Machine-learning estimates, not calculations

Ru (space group P63/mmc), Ba migration by the vacancy mechanism, hcp, on Ru's site, paired with a vacancy of Ru by ML-r²SCAN -> migration barrier 2.7 eV
monoclinic HfO2 (space group P2_1/c, No. 14), Si replacing O next to interstitial N by surrogate HSE -> binding energy (positive if they attract) (Si_O(-2) + N_i(-3) → Si_O–N_i(-5)) -0.71 eV
3C-CSi, K replacing C next to Sb replacing C by ML-predicted HSE (remark: shallow levels aren't counted) -> transition level below conduction band (+2/+1) 1.37 eV
cubic AsGa, As-on-Ga antisite defect next to Ca replacing Ga by surrogate HSE (remark: shallow levels aren't counted) -> transition level below conduction band (0/-1) 0.27 eV
beta-N4Si3, Mg replacing Si next to Sn replacing Si by ML-estimated HSE (remark: shallow levels aren't counted) -> transition level above valence band (+1/0) 0.07 eV
HfO4Zr (space group Pc, No. 7), P replacing O next to interstitial H, ordered mixed crystal by ML-estimated HSE -> binding energy (positive if they attract) (P_O(+7) + H_i(+1) → P_O–H_i(+8)) -0.65 eV
hexagonal La2O3 (space group P-3m1), Zr on La's site next to interstitial Cr by ML-HSE -> binding energy (positive if they attract) (Fermi level at the conduction band's bottom) 0.27 eV
baddeleyite (O2Zr), Mn replacing Zr next to a Zr vacancy by ML-HSE -> binding energy (positive if they attract) (Mn_Zr(-1) + v_Zr(-4) → Mn_Zr–v_Zr(-5)) -0.36 eV
α-GaN, Cd replacing Ga next to interstitial O by ML-estimated HSE -> binding energy (positive if they attract) (Cd_Ga(-1) + O_i(-2) → Cd_Ga–O_i(-3)) -0.78 eV
AlAs (space group F-43m), La migration by the interstitial mechanism, zinc-blende, charge +3 by estimated HSE -> migration barrier 1.57 eV
zircon-type O4SiZr, La replacing Zr next to an O vacancy by ML-HSE -> binding energy (positive if they attract) (La_Zr(-1) + v_O(+2) → La_Zr–v_O(+1)) 1.19 eV
θ-Al2O3 (space group C2/m, No. 12), C replacing Al next to interstitial C by ML-predicted HSE (remark: shallow levels aren't counted) -> transition level above valence band (-1/-3) 5.83 eV
cubic diamond (C), substitutional O atom next to interstitial Ni by ML-predicted HSE (remark: shallow levels aren't counted) -> transition level above valence band (0/-1) 3.43 eV
fluorite-type NiSi2, Ni-vacancy-assisted migration of Ni-site Sc by ML-predicted r²SCAN -> migration barrier 3.01 eV
GaSb-I, Mg replacing Ga next to a Sb vacancy by ML-predicted HSE (remark: shallow levels aren't counted) -> transition level above valence band (0/-2) 0.56 eV
cubic In2O3, Hf replacing In next to interstitial Cl by ML-estimated HSE -> binding energy (positive if they attract) (Hf_In(+1) + Cl_i(+1) → Hf_In–Cl_i(+2)) -0.2 eV
diamond cubic Si (space group Fd-3m), Ag on Si's site next to Ti on Si's site by ML-predicted HSE -> binding energy (positive if they attract) (Ag_Si(0) + Ti_Si(0) → Ag_Si–Ti_Si(0)) 0.71 eV
low quartz (O2Si), N replacing O next to the O self-interstitial by surrogate HSE -> binding energy (positive if they attract) (between neutral defects) 2.02 eV
fluorite-type CoSi2, Si-vacancy-assisted migration of Si-site F by ML-r²SCAN -> migration barrier 1.9 eV
α-quartz GeO2, Ca replacing Ge next to S replacing O by ML-predicted HSE -> binding energy (positive if they attract) (Ca_Ge(-1) + S_O(0) → Ca_Ge–S_O(-1)) 1.6 eV
wurtzite AlN (space group P63mc), interstitial N next to interstitial Na by surrogate HSE (remark: shallow levels aren't counted) -> transition level above valence band (0/-2) 4.42 eV
rutile O2Sn, Si replacing Sn next to a Sn vacancy by ML-estimated HSE -> binding energy (positive if they attract) (Si_Sn(0) + v_Sn(-4) → Si_Sn–v_Sn(-4)) 0.82 eV
zincite (OZn), Lu replacing Zn next to an O vacancy by ML-predicted HSE -> binding energy (positive if they attract) (between neutral defects) -0.18 eV
diamond-cubic Ge, substitutional C atom next to interstitial Cu by estimated HSE -> binding energy (positive if they attract) (C_Ge(0) + Cu_i(+1) → C_Ge–Cu_i(+1)) 0.03 eV
β-Ga2O3 (space group C2/m), Be on Ga's site next to interstitial Ni by ML-estimated HSE -> binding energy (positive if they attract) (Fermi level at the conduction band's bottom) 0.58 eV
bixbyite O3Y2, B_i migration, q=+1 by ML-estimated HSE -> migration barrier 1.59 eV
rutile (O2Ti), Lu replacing Ti next to Nb replacing Ti by ML-estimated HSE -> binding energy (positive if they attract) (Fermi level at the host's own trapped hole's level) 0.01 eV
α-SnO (space group P4/nmm), Al on Sn's site next to K on Sn's site by estimated HSE -> binding energy (positive if they attract) (Fermi level at the valence band's top) 0.54 eV
c-BN, S replacing N next to interstitial Mn by ML-predicted HSE (remark: shallow levels aren't counted) -> transition level below conduction band (+3/+2) 4.34 eV